# Approximate values from a learned model for real and hypothetical materials

Compound	Space group	Functional	Conduction spin splitting [meV]
CaAgHoTe3	Cmcm	ML-r2SCAN with spin–orbit coupling	0.0
Mn2H3InO5	I-42d	ML-r2SCAN with spin–orbit coupling	0.0
Cs2LiCe3Br3F12	C2/m	ML-r2SCAN with spin–orbit coupling	0.0
CsScSe2S	P-1	ML-r2SCAN with spin–orbit coupling	0.0
BeZrO3	I-43m	ML-r2SCAN with spin–orbit coupling	0.0
MgAg2F8	I422	ML-r2SCAN with spin–orbit coupling	0.0
TcSi64	C2/m	ML-r2SCAN with spin–orbit coupling	0.0
C15H13Br2IN2S3	P-1	ML-r2SCAN with spin–orbit coupling	0.0
KTa2(P3O10)(PO4)2	P-1	ML-r2SCAN with spin–orbit coupling	0.0
Ca9Si5	P63/m	ML-r2SCAN with spin–orbit coupling	0.0
Rb2Ag4Rh3SF13	P21/m	ML-r2SCAN with spin–orbit coupling	0.0
SrCaZr2O6	C2/c	ML-r2SCAN with spin–orbit coupling	0.0
Ra2H3Cl	P-3m1	ML-r2SCAN with spin–orbit coupling	0.0
C6H15Cl3OP2	P-3	ML-r2SCAN with spin–orbit coupling	0.0
Fr3Y3HfS8	C2	ML-r2SCAN with spin–orbit coupling	0.0
SbF3	Imm2	ML-r2SCAN with spin–orbit coupling	70.0
Th2N2Se	P-3m1	ML-r2SCAN with spin–orbit coupling	0.0
Ne2LiF	C2	ML-r2SCAN with spin–orbit coupling	0.0
KRbMg8Zn2Ni2O13	P-1	ML-r2SCAN with spin–orbit coupling	0.0
RbZrIO6	P312	ML-r2SCAN with spin–orbit coupling	0.0
KBa2CeO6	C2/m	ML-r2SCAN with spin–orbit coupling	0.0
RbYPo2	R-3m	ML-r2SCAN with spin–orbit coupling	0.0
ScIn4Cl7	C2/m	ML-r2SCAN with spin–orbit coupling	0.0
KLiBiAuSe3	P21/m	ML-r2SCAN with spin–orbit coupling	0.0